Estimates for ideal, clean interfaces

| formula | theory | remark | work of separation [J/m²] |
|---|---|---|---|
| LaCd(110)/YPd₃(110) interface | ML-predicted r2SCAN+rVV10 | - | 3.51 |
| PtIn₂(110)/V₃Ge(110) interface | ML-predicted r2SCAN+rVV10 | - | 3.3 |
| SrCO₃(101)/t-HfO₂(100) interface | ML-predicted r2SCAN+rVV10 | - | 1.12 |
| Fm-3m Ni(111) on F-43m AlP(111)A | ML-predicted r2SCAN+rVV10 | this method failed a lab check: work of separation | 2.93 |
| PaAs₂(001)/HfTe₂(0001) interface | ML-predicted r2SCAN+rVV10 | - | 0.41 |
| Sb(0001)/CaSnO₃(001) stack | ML-predicted r2SCAN+rVV10 | this method failed a lab check: a work of adhesion's change between two substrates | 0.44 |
| Pnma SrRuO3(100) on Pm-3m BaMoO3(110) | ML-predicted r2SCAN+rVV10 | - | 3.7 |
| CoPt(101)/MgGeN₂(100) interface | ML-predicted r2SCAN+rVV10 | this method failed a lab check: work of separation | 1.92 |
| I41md NbAs(001) on I4/mmm Ca4As2O(001) | ML-predicted r2SCAN+rVV10 | this method failed a lab check: work of separation | 1.7 |
| La₂Zr₂O₇(110)/CsH(110) interface | ML-predicted r2SCAN+rVV10 | - | 0.61 |
| Ta₂Se(001)/Ag₂O₃(010) interface | ML-predicted r2SCAN+rVV10 | this method failed a lab check: work of separation | 2.01 |
| In(001)/VNi₃(001) interface | ML-predicted r2SCAN+rVV10 | - | 2.72 |
| Hf(0001)/SrAg₅(101̄0) interface | ML-predicted r2SCAN+rVV10 | - | 2.6 |
| Zr₂Ni(211)/HfRu(100) interface | ML-predicted r2SCAN+rVV10 | - | 5.16 |
| t-ZrO₂(001)/BaMoO₄(001) interface | ML-predicted r2SCAN+rVV10 | - | 1.04 |
| NbGa₃(112)/Fe(110) interface | ML-predicted r2SCAN+rVV10 | - | 3.77 |